Surrogate-model predictions

{"formula": "Pt(001) on B-ended TiB2(0001) (aluminium diboride structure)", "xc": "estimated r2SCAN+rVV10", "remark": "this method has passed no lab check, and failed one on pairs that react", "interfacial cleavage energy [J m⁻²]": 5.07}
{"formula": "Pt3Sn(111) on Ta3N5(110) (pseudobrookite structure)", "xc": "estimated r2SCAN+rVV10", "remark": "this method failed its lab check", "interfacial cleavage energy [J m⁻²]": 1.57}
{"formula": "orthorhombic ScGe(010) grown on face-centered cubic Ag(110)", "xc": "estimated r2SCAN+rVV10", "work of separation (WoS) [J m⁻²]": 2.08}
{"formula": "orthorhombic FeAl₆(001) grown on hexagonal Ta₄AlC₃(0001)", "xc": "estimated r2SCAN+rVV10", "work of separation (WoS) [J m⁻²]": 4.02}
{"formula": "tetragonal Hf₃Ge₂(110) grown on tetragonal RuIn₃(101)", "xc": "estimated r2SCAN+rVV10", "remark": "this method failed a lab check: work of separation", "work of separation (WoS) [J m⁻²]": 3.1}
{"formula": "Pnma Ir2Si(001) on Fd-3m SrPd2(100)", "xc": "estimated r2SCAN+rVV10", "work of separation (WoS) [J m⁻²]": 2.78}
{"formula": "hexagonal ZnO(0001)B grown on rhombohedral Al₄C₃(0001)", "xc": "estimated r2SCAN+rVV10", "work of separation (WoS) [J m⁻²]": 2.11}
{"formula": "Pm-3m ScAl3(100) on P4/nmm BaHCl(001)", "xc": "estimated r2SCAN+rVV10", "remark": "this method failed a lab check: work of separation", "work of separation (WoS) [J m⁻²]": 0.31}